Properties predicted by machine learning (not simulated directly).

Q: What does ML-r2SCAN meta-GGA give for Ni3Mg4Al (Immm)?
A: The imaginary dielectric function ε2 (interband only) at 2 eV is 14.1.

Q: What does ML-r2SCAN+U give for wolframite NiWO4?
A: The logarithmic volume derivative of the magnetic moment is 0.02.